Machine-learning estimates, not calculations

| compound | space group | case | theory | remark | result |
|---|---|---|---|---|---|
| InGaZnO4 | P2/m | P atom occupying an In site beside Hf replacing an In atom, an ordered alloy | ML-predicted HSE06 | - | binding energy in the neutral charge state 0.35 eV |
| 4H-SiC | - | Ga_Si-Cr_i complex | ML-estimated HSE06 | shallow levels aren't counted | +1/0 thermodynamic level (from VBM) 1.6 eV |
| beta-Ga2O3 | C2/m | In_Ga-W_Ga pair | surrogate HSE06 | - | energy released by the reaction In_Ga(0) + W_Ga(+2) → In_Ga–W_Ga(+2) -0.03 eV |
| fcc Ag | - | Pt_Ag–V_Ag complex | ML-r2SCAN | - | energy barrier for diffusion (excluding formation) 0.89 eV |
| monoclinic HfO2 | - | Fe at an interstitial site paired with substitutional Y on the Hf site at nearest-neighbour distance | ML-estimated HSE06 | - | reaction energy gain for Y_Hf(-1) + Fe_i(-1) → Y_Hf–Fe_i(-2) 0.05 eV |
| silicon | - | 1NN complex of Cu at an interstitial site with P substituting for Si | surrogate HSE06 | - | fixed-charge binding energy for P_Si(+1) + Cu_i(+1) → P_Si–Cu_i(+2) -0.46 eV |
| ZnS | F-43m | Al_i^+3, zinc-blende | ML-HSE06 | - | migration enthalpy 1.54 eV |
| α-Al2O3 | - | I substituting O and migrating via a O vacancy carrying total charge +3 | estimated HSE06 | - | migration barrier 2.98 eV |